Estimated by a model fitted to DFT

Compound; Method; Remark; Work of separation per unit area [J/m^2]
V₂Se₉(110)/Pb₂OClF(010) interface; estimated r2SCAN+rVV10; -; 0.45
boron arsenide (110)/lead selenide (100) interface; estimated r2SCAN+rVV10; -; 0.39
Nb₂B₃(010)/yttrium niobate (221̄) interface; estimated r2SCAN+rVV10; this method failed a lab check: work of separation; 2
SrPd₂(100)/osmium(0001) interface; estimated r2SCAN+rVV10; -; 3.02
hexagonal lanthanum(0001)/Bi₂Te₂Se(0001) interface; estimated r2SCAN+rVV10; this method failed a lab check: work of separation; 1.82
P-4m2 InGaP2(001) [zincblende (100)] on Fm-3m Li2Te(111); estimated r2SCAN+rVV10; -; 0.7
discandium carbide (0001)/strontium yttrium oxide (100) interface; estimated r2SCAN+rVV10; this method failed a lab check: work of separation; 1.1
Fd-3m YIr2(110) on P63/mmc Zn(0001); estimated r2SCAN+rVV10; -; 3.31
tantalum(110)/germanium nitride (101̄0) interface; estimated r2SCAN+rVV10; this method failed a lab check: work of separation; 4.31
copper disulfide (110)/nickel(II) sulfide (022̄1) interface; estimated r2SCAN+rVV10; -; 0.98
LaCd(111)/platinum diselenide (0001) interface; estimated r2SCAN+rVV10; -; 2.34
P-3m1 Ti2O(10-10) on Pbcn W2C(010); estimated r2SCAN+rVV10; -; 5.52